Machine-learning estimates, not calculations

According to ML-hybrid DFT (HSE06), a complex of an antimony-on-zinc substitution and chlorine at an interstitial site in zinc monoxide has an E_b (Fermi level at the valence band maximum, isolated defects minus complex) of -1.51 eV. At the surrogate hybrid DFT (HSE06) level, a complex of a niobium-on-hafnium substitution and a niobium-on-hafnium substitution in monoclinic hafnium(IV) oxide (space group P21/c) shows an E_b ((Nb_Hf-Nb_Hf)⁻² formed from Nb_Hf⁻¹ + Nb_Hf⁻¹, isolated defects minus complex) of -0.09 eV. At the surrogate hybrid DFT (HSE06) level, a complex of a fluorine-on-sulfur substitution and a rhenium-on-molybdenum substitution in 2H-moly disulfide shows an E_b (Fermi level at the valence band maximum, isolated defects minus complex) of -0.64 eV. At the ML-hybrid DFT (HSE06) level, a complex of an aluminum-on-carbon substitution and potassium at an interstitial site in zinc-blende carborundum shows an E_b (neutral defects, isolated defects minus complex) of 1.78 eV. According to ML-estimated hybrid DFT (HSE06), a complex of beryllium at an interstitial site and copper at an interstitial site in germanium has an E_b (Fermi level at the conduction band minimum, isolated defects minus complex) of 0.62 eV. According to estimated hybrid DFT (HSE06), B on C's site next to a vacancy of C in C (space group Fd-3m) has an E_b ((B_C-V_C)⁻² formed from B_C⁻¹ + V_C⁻¹, isolated defects minus complex) of 1.28 eV. At the ML-estimated hybrid DFT (HSE06) level, a complex of a silicon-on-nitrogen substitution and hydrogen at an interstitial site in gallium mononitride shows an E_b ((Si_N-H_i)⁺⁴ formed from Si_N⁺³ + H_i⁺¹, isolated defects minus complex) of 0.02 eV. According to estimated hybrid DFT (HSE06), a complex of an aluminum-on-silicon substitution and a niobium-on-silicon substitution in sinoite (disilicon dinitride oxide) has an E_b ((Al_Si-Nb_Si)⁻¹ formed from Al_Si⁻¹ + Nb_Si⁰, isolated defects minus complex) of 0.08 eV. According to ML-estimated hybrid DFT (HSE06), a complex of chlorine at a substitutional site and gallium at a substitutional site in elemental silicon has an E_b (Fermi level at the conduction band minimum, isolated defects minus complex) of 1.15 eV. At the ML-predicted hybrid DFT (HSE06) level, As on N's site next to Fe on Al's site in wurtzite AlN (space group P63mc) shows an E_b ((As_N-Fe_Al)⁺² formed from As_N⁺² + Fe_Al⁰, isolated defects minus complex) of 1.22 eV. At the ML-hybrid DFT (HSE06) level, a complex of a sodium-on-lanthanum substitution and iron at an interstitial site in rhombohedral perovskite lanthanum aluminium oxide shows an E_b ((Na_La-Fe_i)⁻¹ formed from Na_La⁻² + Fe_i⁺¹, isolated defects minus complex) of 0.95 eV. At the ML-hybrid DFT (HSE06) level, a complex of a boron-on-silicon substitution and a copper-on-silicon substitution in α-quartz silicon(IV) oxide (space group P3221) shows an E_b ((B_Si-Cu_Si)⁰ formed from B_Si⁰ + Cu_Si⁰, isolated defects minus complex) of 1.36 eV.